Learned estimates of DFT results for materials that may not exist (not first-principles results)

Task: estimate the ML-r2SCAN meta-GGA result for Ba3CaAs2N6 (P-3m1).
Answer: valence-band hole effective mass 1.26 m_0

Task: estimate the ML-r²SCAN+rVV10 result for a (310)-oriented cubic Be₄PoTe₃ surface (No. 215).
Answer: surface energy per unit area 0.74 J m⁻²

Q: What does ML-r²SCAN with hybrid band edges give for amorphous Ta1O1.52N0.65 on InGaAs2 (remark: a learned potential made the glass; this method failed a lab check)?
A: The ΔE_c (barrier for electrons) is 1.50 eV.

Q: What does ML-r²SCAN+rVV10 give for amorphous Al-Hf-Sr-O (cation ratio Al:Hf:Sr = 65:32:3) (remark: a learned potential made the glass)?
A: The ΔE_form is -3.41 eV/atom.

Task: estimate the ML-r2SCAN meta-GGA result for monoclinic BiMn₆ZrBAs₃ (No. 12).
Answer: bulk modulus B_0 69 GPa

Q: What does an ML model of a learned potential give for amorphous Si-Sc-Mg-O (cation ratio Si:Sc:Mg = 38:33:29)?
A: The density ρ is 3.02 g/cc.

Q: What does ML-r2SCAN meta-GGA give for a neutral Ir vacancy defect (Vac_Ir) in trigonal AlIr₃FeLi (No. 156) (Ir-rich chemical potentials)?
A: The defect formation enthalpy ΔH_f is 1.60 eV.

Q: What does ML-r²SCAN+rVV10 give for the VS₂/α-In₂Se₃ monolayer (octahedral In down) contact?
A: The unrelaxed interfacial cleavage energy is 0.25 J m⁻².

Task: estimate the ML-r2SCAN meta-GGA result for NbLa in contact with a-SiO₂ (remark: a learned potential made the glass; this method failed a lab check).
Answer: metal gate effective work function 3.09 eV

Task: estimate the ML-r²SCAN+rVV10 result for amorphous Hf64Ta21B15 oxide (remark: a learned potential made the glass).
Answer: Young modulus 124 GPa

Task: estimate the ML-PBEsol+U result for Al2Pt2O7 (Amm2).
Answer: ε_inf 6.27

Q: What does ML-r²SCAN+rVV10, from the Fermi surface give for Zr2Ti4Nb5Te12 (P-3m1)?
A: The mean plasma frequency is 1.74 eV.

Task: estimate the ML-r2SCAN meta-GGA result for monoclinic Y₆O₅F₈ (No. 3).
Answer: static ε_r 12.4

Q: What does ML-DFT (PBEsol) give for tetragonal GaLa₅ (No. 123)?
A: The predicted E_gap is 0.00 eV.

Task: estimate the ML-r2SCAN meta-GGA result for Ti5Nb5Zn6Si16 (P-6).
Answer: G-modulus 98 GPa

Q: What does ML-DFT (PBEsol) give for orthorhombic Ga₂InCa₆ (No. 71)?
A: The predicted E_gap is 0.00 eV.

Task: estimate the ML-HSE06 hybrid DFT result for a B vacancy defect (Vac_B) in triclinic BiB₃S₆ (No. 1) (remark: further charges may be stable).
Answer: acceptor ionization energy (−/0) 0.77 eV

Q: What does ML-r²SCAN+rVV10 with HSE06 band edges give for trigonal BaMg₂Sb₂ (0001) on top of monoclinic Nb₂O₅ (111)?
A: The valence band discontinuity ΔE_v (positive if higher in BaMg₂Sb₂) is 3.77 eV.

Q: What does ML-r²SCAN+rVV10 give for a (321)-oriented cubic SnGa₃Co₄ surface (No. 229)?
A: The vacuum work function is 4.60 eV.

Task: estimate the ML-r²SCAN+rVV10 result for amorphous Ta21As26Te53 (remark: a learned potential made the glass).
Answer: Young modulus 28.4 GPa

Q: What does ML-r2SCAN meta-GGA give for amorphous iron-chromium-niobium (70 at.% Fe, 21 at.% Cr and 9 at.% Nb) (remark: a learned potential made the glass)?
A: The ΔE_form is 0.24 eV/atom.

Q: What does ML-r²SCAN+rVV10 with HSE06 band edges give for cubic InAs (110) on top of wurtzite-derived Mg₂PN₃ (100)?
A: The valence band discontinuity ΔE_v (positive if higher in InAs) is 0.70 eV.

Q: What does ML-r²SCAN+rVV10 with HSE06 band edges give for a Tl (0001) coating on HfO₂ (001) (tetragonal zirconia type)?
A: The n-type Schottky barrier is 1.26 eV.

Task: estimate the ML-r²SCAN+rVV10 with HSE06 band edges result for a RuAl (110) coating on SiO₂ (111) (α-cristobalite type).
Answer: n-type Schottky barrier 4.49 eV